Learned estimates of DFT results for possibly hypothetical materials (not calculations).

With ML-r2SCAN+rVV10, we obtain for 1L MoSe2 supported on Cd(0001) a unrelaxed work of separation of 0.5 J/m².
With ML-r2SCAN+rVV10, we obtain for 1L PtSe2 supported on Hf(10-10) a unrelaxed work of separation of 4.6 J/m².
Calculations on monolayer SnS on In(101) with ML-r2SCAN+rVV10 yield a unrelaxed work of separation of 0.5 J/m².
With ML-r2SCAN+rVV10, we obtain for 1L SnS supported on Ru(0001) a unrelaxed work of separation of 2.3 J/m².
With ML-r2SCAN+rVV10, we obtain for 1L SnSe2 supported on Rh(111) a unrelaxed work of separation of 3.3 J/m².
Calculations on monolayer MoTe2 on Ag(111) with ML-r2SCAN+rVV10 yield a unrelaxed work of separation of 0.8 J/m².
Calculations on monolayer ZrSe2 on Ni(100) with ML-r2SCAN+rVV10 yield a unrelaxed work of separation of 1.6 J/m².
With ML-r2SCAN+rVV10, we obtain for 1L SnSe2 supported on Cu(100) a unrelaxed work of separation of 3.1 J/m².
With ML-r2SCAN+rVV10, we obtain for 1L WSe2 supported on CuZn(110) a unrelaxed work of separation of 0.6 J/m².
With ML-r2SCAN+rVV10, we obtain for 1L WSe2 supported on WSi2(110) a unrelaxed work of separation of 0.7 J/m².
Calculations on 1L BiOI supported on NiTe2 with ML-r2SCAN+rVV10 yield a unrelaxed work of separation of 0.2 J/m².
With ML-r2SCAN+rVV10, we obtain for 1L BiOI supported on RhTe2 a unrelaxed work of separation of 0.2 J/m².
With ML-r2SCAN+rVV10, we obtain for monolayer SnS on Sb(0001) a unrelaxed work of separation of 0.3 J/m².
Calculations on 1L InSe supported on Cd(10-10) with ML-r2SCAN+rVV10 yield a unrelaxed work of separation of 0.3 J/m².
With ML-r2SCAN+rVV10, we obtain for 1L BiOI supported on TaC(100) a unrelaxed work of separation of 0.5 J/m².
With ML-r2SCAN+rVV10, we obtain for 1L WSi2N4 supported on Ag(100) a unrelaxed work of separation of 0.4 J/m².
With ML-r2SCAN+rVV10, we obtain for monolayer GaS on Cu(100) a unrelaxed work of separation of 0.7 J/m².
With ML-r2SCAN+rVV10, we obtain for 1L SnSe supported on Al(110) a unrelaxed work of separation of 1.0 J/m².
With ML-r2SCAN+rVV10, we obtain for 1L Bi2Se3 supported on Ag(110) a unrelaxed work of separation of 0.8 J/m².
With ML-r2SCAN+rVV10, we obtain for 1L SnS2 supported on NbN(100) a unrelaxed work of separation of 2.9 J/m².
With ML-r2SCAN+rVV10, we obtain for 1L MoSe2 supported on Cu(110) a unrelaxed work of separation of 1.0 J/m².
Calculations on monolayer GaTe on NbS2 with ML-r2SCAN+rVV10 yield a unrelaxed work of separation of 0.3 J/m².
Calculations on 1L phosphorene supported on Pt(110) with ML-r2SCAN+rVV10 yield a unrelaxed work of separation of 3.7 J/m².
Calculations on 1L BiOI supported on Sn(100) with ML-r2SCAN+rVV10 yield a unrelaxed work of separation of 0.3 J/m².
Calculations on 1L MoS2 supported on RuO2(110) with ML-r2SCAN+rVV10 yield a unrelaxed work of separation of 0.4 J/m².
Calculations on 1L PbI2 supported on Ru(10-10) with ML-r2SCAN+rVV10 yield a unrelaxed work of separation of 1.0 J/m².
With ML-r2SCAN+rVV10, we obtain for 1L WSi2N4 supported on IrTe2 a unrelaxed work of separation of 0.3 J/m².
Calculations on 1L ZrS3 supported on VTe2 with ML-r2SCAN+rVV10 yield a unrelaxed work of separation of 0.3 J/m².
Calculations on 1L MoTe2 supported on Ag(110) with ML-r2SCAN+rVV10 yield a unrelaxed work of separation of 0.8 J/m².
Calculations on 1L InSe supported on Hf(10-10) with ML-r2SCAN+rVV10 yield a unrelaxed work of separation of 5.0 J/m².
Calculations on 1L α-In2Se3 (octahedral In down) supported on Cu(100) with ML-r2SCAN+rVV10 yield a unrelaxed work of separation of 1.6 J/m².
Calculations on 1L ZrNCl supported on NbC(100) with ML-r2SCAN+rVV10 yield a unrelaxed work of separation of 0.6 J/m².